ML-HSE06 gives RuGa3(100) surface [P4_2/mnm, tetragonal] (from the bulk band edges) an ionisation energy of 4.57 eV.
ML-HSE06 gives Y8Al7CrO24(-111) surface [P-1, triclinic] (from the bulk band edges) an ionisation energy of 7.02 eV.
ML-r²SCAN+rVV10 gives Ge8O7S(-112) surface [P-1, triclinic] (from the bulk band edges) an ionisation energy of 5.23 eV.
ML-r²SCAN gives AgMg2AlS4(102) surface [I-42m, tetragonal] (from the bulk band edges) an ionisation energy of 6.30 eV.